Estimates only: a machine-learned model predicted what each named method would give, and no value below is a calculation or measurement. Some random noise has been added.

In this work, the incremental binding energy (separate cluster and interstitial minus the combined complex, all neutral) for Hf at an interstitial site attached to the vacancy-centred B2V cluster in Si (Fd-3m) at the ML-HSE06 level is about 4.48 eV.
Within ML-HSE06, the defect binding energy (pair and separate parts all uncharged, positive means bound) for SiGe, ordered as zinc blende (the real alloy is random) with a single N interstitial sitting right next to Ba occupying one Si site comes to about 1.5 eV.
For reference, the ML-HSE06 defect-defect binding energy for the Mg-on-Ge substitution paired with substitutional Bi at nearest-neighbour distance in Ge (Fd-3m) (remark: all defects neutral) is about 1.69 eV.
ML-HSE06 | Si (Fd-3m) containing interstitial Ag attached to the vacancy-dopant cluster BiV (remark: all defects neutral) | stepwise interstitial binding energy | about 3.9 eV
Within ML-HSE06, the pair stabilization energy (energy saved by combining two neutral defects into a neutral complex) for Ru occupying one Ge site and the H-on-Si substitution side by side in SiGe comes to 1.47 eV.
The defect-pair binding energy (all species neutral, positive for attraction) obtained with ML-HSE06 for C substituting for Ge directly beside interstitial Zn in SiGe is about 0.84 eV.
Applied to substitutional Ca on the Ge site with one F atom in place of a host Ge atom as its nearest neighbour in Ge (Fd-3m), ML-HSE06 gives the binding energy (drop in energy from two distant neutral defects to one neutral pair) as 3.4 eV.
For the stepwise interstitial binding energy of Ge (Fd-3m) containing an extra Nb atom between lattice sites attached to a vacancy decorated with two Si on adjacent substitutional sites (remark: all defects neutral), ML-HSE06 yields 3.3 eV.
We consider one Ag atom in an interstitial position trapped by a cluster of two In substituted next to a vacancy in germanium, for which the ML-HSE06 sequential binding energy (energy with which the preformed neutral cluster holds one further neutral interstitial) is about 2.1 eV.
The table lists the ML-HSE06 binding energy (separated minus paired, all defects neutral) for H at a site normally held by Ge and substitutional Zn on the Ge site side by side in SiGe, ordered as zinc blende (the real alloy is random) as 1.1 eV.
The ML-HSE06 pairwise binding energy for an extra Li atom between lattice sites and one Au atom in an interstitial position side by side in SiGe (remark: all defects neutral) is about 0.7 eV.
